* CaLaNi₂In₄ (space group #38): ML-r2SCAN meta-GGA predicted band gap 0.00 eV
* ScSe on O-terminated diamond(001): ML-r²SCAN with HSE06 band edges (remark: this method failed a lab check) electron barrier 3.41 eV
* Ge₀.₉₀₆₂₅Si₀.₀₉₃₇₅/GaAs (substrate: Ge(110)): ML-HSE06 + SOC (remark: this method failed a lab check) electron barrier from the first layer into the second 0.02 eV
* amorphous Ge44Sb26Te17S13: ML-r²SCAN+D3 (remark: a learned potential made the glass) predicted gap without tail states 1.06 eV